Rough figures, taken from calculations and perturbed at random

| Crystal | Symmetry | System | Method | Remark | Result |
|---|---|---|---|---|---|
| GaAs | - | diffusion of interstitial B, q = -1 | approximate r2SCAN | - | E_m (3D) 0.77 eV |
| baddeleyite (ZrO2) | - | substitutional Si on the Zr site paired with substitutional Ti on the Zr site | approximate HSE06 | some electrons of Si_Zr–Ti_Zr(-2) may be the host's own | binding energy ((Si(Zr)–Ti(Zr))²⁻ from Si(Zr)⁻ + Ti(Zr)⁻, positive = bound) 0.06 eV |
| sinoite (Si2N2O) | - | O vacancy | approximate HSE06 | - | (2+/0) CTL above the VBM 1.34 eV |
| tetragonal GeO2 | - | substitutional As on the Ge site paired with substitutional N on the O site | approximate HSE06 | As_Ge–N_O(+6) may not be converged; As_Ge–N_O(+4) has rearranged away from the named sites; As_Ge–N_O(+4) may not be converged; the host may rearrange around As_Ge–N_O(+6) | (6+/4+) CTL below the CBM 3.7 eV |
| monoclinic HfO2 | - | Hf-vacancy-assisted migration of Hf-site Sc, q = -5 | approximate r2SCAN | The guest and the vacancy have formal charges of one sign, so they may repel, and be kept together only by the definition | migration barrier along [0 0 1] 1.98 eV |
| HfZrO4 | Pc | Ga on Hf's site next to La on Zr's site, an ordered alloy | approximate HSE06 | the host may rearrange around Ga_Hf–La_Zr(0) | (0/2-) CTL below the CBM 3.92 eV |
| ZnTe | F-43m | Cu migration by the vacancy mechanism, zinc-blende, on Zn's site, paired with a vacancy of Zn, charge -3 | approximate r2SCAN | The guest and the vacancy have formal charges of one sign, so they may repel, and be kept together only by the definition | E_m (3D) 1.58 eV |
| rutile TiO2 | - | diffusion of interstitial Al, q = +3 | approximate HSE06 | - | migration barrier along [0 0 1] 0.07 eV |
| alpha-quartz SiO2 | - | substitutional Ge on the Si site paired with an O interstitial | approximate HSE06 | - | binding energy ((Ge(Si)–O(i))⁰ from Ge(Si)⁰ + O(i)⁰, positive = bound) 0.79 eV |
| 4H-SiC | P63mc | vacancy of Si next to interstitial H | approximate HSE06 | v_Si–H_i can rearrange into a lower defect; v_Si can rearrange into a lower defect | binding energy ((V(Si)–H(i))⁻ from V(Si)⁰ + H(i)⁻, positive = bound) 5.12 eV |
| wurtzite AlN | P63mc | Ca on Al's site next to Sc on Al's site | approximate HSE06 | - | binding energy ((Ca(Al)–Sc(Al))⁻ from Ca(Al)⁻ + Sc(Al)⁰, positive = bound) -0.14 eV |
| bixbyite Y2O3 | - | substitutional Hf on the Y site paired with an Y vacancy | approximate HSE06 | the host may rearrange around Hf_Y–v_Y(+2); the host may rearrange around v_Y(+1) | binding energy ((Hf(Y)–V(Y))²⁺ from Hf(Y)⁺ + V(Y)⁺, positive = bound) 0.31 eV |
| AlAs | - | As vacancy | approximate HSE06 | - | (3+/+) CTL above the VBM -0.11 eV |
| zinc-blende SiGe | F-43m, #216 | Ge vacancy paired with a Si vacancy, an ordered alloy | approximate HSE06 | v_Ge–v_Si can rearrange into a lower defect; v_Ge(0) can rearrange into a lower defect | binding energy (E_F at the VBM, positive = bound) 1.96 eV |
| bulk 2H-WS2 | - | diffusion of interstitial N, q = 0, unpaired electrons: 1 | approximate r2SCAN | - | barrier to migration along the (0 0 1) plane 2.39 eV |
| α-Al2O3 | R-3c | Y on Al's site next to a vacancy of O | approximate HSE06 | - | (+/0) CTL above the VBM 4.06 eV |
| zinc-blende ZnSe | F-43m | Al on Zn's site next to Cl on Se's site | approximate HSE06 | - | binding energy ((Al(Zn)–Cl(Se))²⁺ from Al(Zn)⁺ + Cl(Se)⁺, positive = bound) -0.87 eV |
| bixbyite In2O3 | Ia-3, #206 | substitutional Ga on the In site paired with substitutional Hf on the In site | approximate HSE06 | - | binding energy ((Ga(In)–Hf(In))⁺ from Ga(In)⁰ + Hf(In)⁺, positive = bound) -0.36 eV |
| β-Si3N4 | - | diffusion of interstitial Pd, q = 0 | approximate HSE06 | - | migration barrier along [0 0 1] 0.18 eV |
| diamond cubic Si | Fd-3m | Ga on Si's site next to interstitial Cr | approximate HSE06 | - | binding energy (neutral defects, positive = bound) 1.43 eV |
| beta-Ga2O3 | - | substitutional Be on the Ga site paired with substitutional Fe on the Ga site | approximate HSE06 | - | binding energy (E_F at midgap, positive = bound) 0.22 eV |
| Ge | - | substitutional P atom paired with an O interstitial defect | approximate HSE06 | - | binding energy (E_F at the VBM, positive = bound) 0.3 eV |
| CuAu-I ordered InGaAs2 | - | As vacancy paired with an In vacancy, an ordered alloy | approximate HSE06 | v_In can rearrange into a lower defect | binding energy ((V(As)–V(In))⁺ from V(As)⁺ + V(In)⁰, positive = bound) 1.76 eV |
| ZnO | - | diffusion of interstitial F, q = -1 | approximate r2SCAN | - | barrier to migration along the (0 0 1) plane 0.91 eV |
| h-BN | - | substitutional C on the N site | approximate HSE06 | - | (0/-) CTL above the VBM 2.45 eV |
| GaN | - | substitutional Cd on the Ga site paired with substitutional Mn on the Ga site | approximate HSE06 | - | (+/0) CTL below the CBM 2.24 eV |
| InP | - | H interstitial defect paired with a H interstitial defect | approximate HSE06 | - | binding energy ((H(i)–H(i))²⁺ from H(i)⁺ + H(i)⁺, positive = bound) -0.55 eV |
| tetragonal ZrSiO4 | I41/amd, #141 | substitutional N on the O site paired with substitutional N on the O site | approximate HSE06 | - | binding energy ((N(O)–N(O))²⁻ from N(O)⁻ + N(O)⁻, positive = bound) -0.15 eV |
| tetragonal rutile SnO2 | - | substitutional Al on the Sn site paired with substitutional Zn on the Sn site | approximate HSE06 | the host may rearrange around Al_Sn–Zn_Sn(0); the host may rearrange around Al_Sn–Zn_Sn(-1) | (0/-) CTL above the VBM 0.85 eV |
| GaSb | - | diffusion of interstitial In, q = +1 | approximate r2SCAN | - | E_m (3D) 1.58 eV |
| cubic C | Fd-3m, #227 | substitutional Al atom paired with a substitutional Sn atom | approximate HSE06 | - | binding energy ((Al(C)–Sn(C))⁺ from Al(C)⁺ + Sn(C)⁰, positive = bound) 4.19 eV |
| hafnon (HfSiO4) | - | substitutional F on the O site paired with substitutional Ti on the Hf site | approximate HSE06 | - | binding energy ((F(O)–Ti(Hf))⁺ from F(O)⁺ + Ti(Hf)⁰, positive = bound) 0.16 eV |